Formula & Space group & Theory & Debye temperature (Θ_D) [K] \\
\hline
potassium erbium copper selenide KEr2CuSe4 & Cmcm & ML-DFT (r2SCAN) & 248 \\
ErSbSe3 & P42/n & ML-r²SCAN+rVV10 & 169 \\